formula  space group  method  estimated Eg [eV]
Nb₂BrClO₄  Pmm2  ML-DFT-HSE06  2.5
Ag₁₆ZnGa₁₅Se₁₆S₁₅At  P1  ML-HSEsol  1.7